ML estimates (not simulated directly).

formula; symmetry; method; estimated energy band gap [eV]
Be2As3H; R-3m; ML-r2SCAN meta-GGA; 0.95
Sc₄CS; C2/m, monoclinic; ML-r2SCAN meta-GGA; 0.00
NiAuZn; I4mm; ML-r2SCAN meta-GGA; 0.00
CuLa2Au8; C2/m; ML-r2SCAN meta-GGA; 0.00
Cs2Mn2O3; R-3m; ML-r²SCAN+rVV10; 1.33
Ba₂In₅NiSn₂; Pmm2, orthorhombic; ML-r2SCAN meta-GGA; 0.00
RbNpVO₆; C2, monoclinic; ML-r²SCAN+U; 2.05
Y₆TiNb₆In₂Ru; P1, triclinic; ML-r2SCAN meta-GGA; 0.00